Every entry in this file is a machine-learned estimate of what the listed functional would return, not a calculated or measured result. Some random noise has been added.

Within the estimated hybrid DFT (HSE06) approximation, the sequential binding energy (energy with which the preformed neutral cluster holds one further neutral interstitial) for the complex formed when the B_i defect joins a single N2V defect in diamond cubic Si (Fd-3m) takes the value 3.3 eV.
Entry for the Ru–W complex (Ru_Si–W_Si) in zinc-blende Si0.5Ge0.5 (ordered mixed crystal): estimated hybrid DFT (HSE06) binding energy E_b (neutral defects, > 0 is attractive) = 0.41 eV.
With exchange and correlation described by estimated hybrid DFT (HSE06), the binding energy (positive if they attract) (between neutral defects) for Br on Si's site next to Li on Ge's site in zinc-blende SiGe (F-43m, an ordered alloy) is about 3.13 eV.
Applied to the B2SV complex in germanium, estimated hybrid DFT (HSE06) gives the total association energy (energy released when the vacancy and all dopants come together, all species neutral) as 2.53 eV.
In estimated hybrid DFT (HSE06), the stepwise interstitial binding energy associated with diamond-cubic Ge containing an extra Co atom between lattice sites attached to the vacancy-centred ZnV cluster (remark: all defects neutral) is about 2.8 eV.
Estimated hybrid DFT (HSE06) predicts the binding energy E$_b$ (neutral pair from neutral constituents, energy released on pairing) for a nearest-neighbor Ta$_{Ge}$–Li$_{i}$ pair in zinc blende Si$_{0.5}$Ge$_{0.5}$ (chemically ordered alloy) to be 0.9 eV.
When interstitial Al held at a vacant site bordered by three S in substitutional positions in germanium (Ge) is treated with estimated hybrid DFT (HSE06), the sequential binding energy (energy with which the preformed neutral cluster holds one further neutral interstitial) is 3.33 eV.
The total vacancy-dopant binding energy obtained with estimated hybrid DFT (HSE06) for a cluster of one N and two Mg substituted next to a vacancy in diamond-cubic germanium (Fd-3m, No. 227) (remark: all defects neutral) is about 4.14 eV.
Estimated hybrid DFT (HSE06) puts the capture energy (drop in energy on adding one neutral interstitial to the neutral cluster) for the complex formed when a single Ru interstitial joins the BV cluster in diamond cubic Si (Fd-3m, No. 227) at 4.93 eV.
Method: estimated hybrid DFT (HSE06); property: binding energy (positive if they attract) (between neutral defects); structure: the antimony–strontium complex (Sb_Si–Sr_Ge) in zinc-blende Si0.5Ge0.5 (ordered alloy phase); value: about 1.50 eV.
Turning to a single Ta interstitial attached to a vacant site bordered by one C in substitutional positions in diamond cubic silicon, the estimated hybrid DFT (HSE06) interstitial binding energy (relative to the existing neutral cluster and a distant neutral interstitial, positive if bound) amounts to about 4.4 eV.
